Surrogate-model predictions (not calculations):

We ran ML-HSE06 on Al$_{0.33}$Ti$_{0.28}$Y$_{0.2}$Si$_{0.19}$O$_{x}$ glass (remark: a learned potential made the glass) and found that its estimated gap with tail states is 4.57 eV. When Ge$_{0.53}$Te$_{0.2}$Sb$_{0.19}$Si$_{0.08}$ glass is calculated with an ML model of a learned potential, the density is 5.15 g/cm³. We ran ML-r2SCAN on Ni3Al on β-Ga2O3(100) and found that its interface energy is 0.44 J/m². When Cr$_{2}$PS$_{4}$ (C2/m) is calculated with ML-r2SCAN (remark: without LO-TO splitting), the highest zone-center phonon frequency is 431 cm-1. We ran an ML model of the study of adsorption in HSE06 (starting from r2SCAN's structures) on the (001) facet of nickel magnesium sulfide (Ni$_{5}$MgS$_{2}$) (I4/mmm) and found that its adsorption energy of H by HSE06 is 0.03 eV. We ran ML-r2SCAN on Ba$_{2}$RhZn$_{2}$ intermetallic (C2/m) and found that its plasma frequency is 2.58 eV. We ran an ML model of a learned potential on silicon titanium aluminum oxynitride glass (Si$_{0.53}$Ti$_{0.41}$Al$_{0.06}$O$_{1.267}$N$_{0.469}$) and found that its density is 3.17 g/cm³. When Zn$_{3}$Ga$_{3}$Ru$_{4}$Rh$_{2}$ intermetallic (P3m1) is calculated with ML-r2SCAN, the bulk modulus is 208 GPa. When silver terbium fluoride (AgTbF$_{4}$) (I4$_{1}$/a) is calculated with ML-r2SCAN0, the static dielectric constant is 9.8. We ran ML-r2SCAN+rVV10 on the (11-20) surface of Mn (P63/mmc) and found that its work function is 4.07 eV. We ran ML-r2SCAN+rVV10 on a film of hexagonal YB$_{2}$(11$\bar{2}$0) on hexagonal Ti(10$\bar{1}$1) (remark: this method failed a lab check) and found that its work of separation is 3.88 J/m². We ran ML-PBEsol on potassium hafnium oxide (KHf$_{4}$O$_{5}$) (R$\bar{3}$m) and found that its formation energy is -2.61 eV/atom.